Neural-network predictions:

With ML-r2SCAN with HSE06 band edges, we obtain for a substitutional Cs impurity at the Ba site in rhombohedral barium titanium oxide BaTiO3 (space group R3m) (in the growth that favours it most) (remark: further charges may be stable) a formation energy with the Fermi level at midgap of 1.0 eV.

Calculations on interstitial H in TiGeO4 (space group Cmmm) (in the growth that favours it most) with ML-r2SCAN with HSE06 band edges (remark: further charges may be stable) yield a formation energy with the Fermi level at midgap of -0.3 eV.

Calculations on a Bi-on-Tl antisite in monoclinic BiP2S7Tl2 (space group C2/c) (in the growth that favours it most) with ML-r2SCAN+rVV10 with HSE06 band edges (remark: further charges may be stable) yield a formation energy with the Fermi level at midgap of 0.6 eV.

Calculations on a substitutional Ca impurity at the La site in rhombohedral lithium lanthanum arsenide Li6LaAs3 (space group R3m) (in the growth that favours it most) with ML-r2SCAN+rVV10 with HSE06 band edges (remark: further charges may be stable) yield a formation energy with the Fermi level at midgap of 0.1 eV.

With ML-r2SCAN with HSE06 band edges, we obtain for H at an interstitial site in monoclinic calcium vanadium oxide CaV2O6 (space group C2/m) (in the growth that favours it most) (remark: further charges may be stable) a formation energy with the Fermi level at midgap of -0.2 eV.

With ML-r2SCAN with HSE06 band edges, we obtain for a substitutional I impurity at the Se site in monoclinic copper titanium selenide Cu2TiSe3 (space group C2/m) (in the growth that favours it most) (remark: further charges may be stable) a formation energy with the Fermi level at midgap of 1.1 eV.

With ML-r2SCAN with HSE06 band edges, we obtain for a substitutional Zr impurity at the Y site in monoclinic KMgO7Si2Y (space group P21/c) (in the growth that favours it most) (remark: further charges may be stable) a formation energy with the Fermi level at midgap of -0.7 eV.

With ML-r2SCAN+rVV10 with HSE06 band edges, we obtain for a substitutional In impurity at the Cd site in orthorhombic ordered Hg0.5Cd0.5S (space group Pmn21) (in the growth that favours it most) (remark: further charges may be stable) a formation energy with the Fermi level at midgap of -0.4 eV.

Calculations on H at an interstitial site in monoclinic Al7BN8 (space group Cm) with an ML model of the study of a defect (r2SCAN, against HSE06's band edges) (remark: further charges may be stable) yield a mid-gap defect formation energy in the most favourable chemical-potential limit of 1.3 eV.

Calculations on a substitutional Zn impurity at the La site in hexagonal lanthanum copper lead selenide La3CuPbSe7 (space group P63) (in the growth that favours it most) with ML-r2SCAN+rVV10 with HSE06 band edges (remark: further charges may be stable) yield a formation energy with the Fermi level at midgap of 1.5 eV.

With ML-r2SCAN with HSE06 band edges, we obtain for a substitutional O impurity at the P site in cubic Ag3Ge3P6Sn2 (space group I-43m) (in the growth that favours it most) (remark: further charges may be stable) a formation energy with the Fermi level at midgap of 2.1 eV.

With ML-r2SCAN+rVV10 with HSE06 band edges, we obtain for Be vacancy in Ca4BeCd12Cu3O20 (space group I-4m2) (in the growth that favours it most) (remark: further charges may be stable) a formation energy with the Fermi level at midgap of 2.9 eV.

Calculations on a substitutional N impurity at the O site in triclinic indium tin oxide In4Sn3O12 (space group P1) (in the growth that favours it most) with ML-r2SCAN with HSE06 band edges (remark: further charges may be stable) yield a formation energy with the Fermi level at midgap of 2.7 eV.

With ML-r2SCAN+rVV10 with HSE06 band edges, we obtain for H at an interstitial site in orthorhombic GeO (space group Pca21) (in the growth that favours it most) (remark: further charges may be stable) a formation energy with the Fermi level at midgap of 1.7 eV.

With ML-r2SCAN with HSE06 band edges, we obtain for a substitutional Hf impurity at the Y site in monoclinic FOY (space group P21/c) (in the growth that favours it most) (remark: further charges may be stable) a formation energy with the Fermi level at midgap of -1.0 eV.

Calculations on Hf on Cu's site in Li3CuNb4O12 (space group P1) with an ML model of the study of a defect (r2SCAN+rVV10, against HSE06's band edges) (remark: further charges may be stable) yield a mid-gap defect formation energy in the most favourable chemical-potential limit of 1.4 eV.